Within ML-r2SCAN, the Sn–Co exchange defect in La₄CoSn₂ (space group C2/m, No. 12) (charge: 0) is found to have an energy to exchange two nearby atoms of 1.43 eV.